{"compound": "cesium fluorosulfinate", "space_group": "R3", "method": "ML-r2SCAN+SOC", "conduction spin splitting coefficient α [eV Å]": 0.0793}
{"compound": "CaInCuS3", "space_group": "Pnma", "method": "ML-hybrid DFT (HSE06)", "predicted least direct gap with spin-orbit coupling [eV]": 1.61}
{"compound": "Lu3TaNb2O12", "space_group": "C2/c", "method": "ML-DFT (r2SCAN)", "predicted least direct gap slope with log volume [eV]": 0.74}
{"compound": "Rb3Ge4", "space_group": "Immm", "method": "ML-DFT (r2SCAN)", "magnetic moment [μB/atom]": 0.000}
{"compound": "Ru5Ga4Bi", "space_group": "P4/mmm", "method": "ML-DFT (r2SCAN)", "colour CIELAB (L*)": 72.0}
{"compound": "Li2Sr2USe6", "space_group": "C2/m", "method": "ML-r2SCAN+SOC", "valence spin splitting [meV]": 0.00}
{"compound": "RbNaErF6", "space_group": "P21/c", "method": "ML-r2SCAN shifted to the HSE06 gap", "direct absorption at 589 nm [per μm]": 0.0}
{"compound": "TaGa3Ge9W4", "space_group": "Pca21", "method": "ML-DFT (r2SCAN)", "interband ε2 (0.75 eV)": 13.0}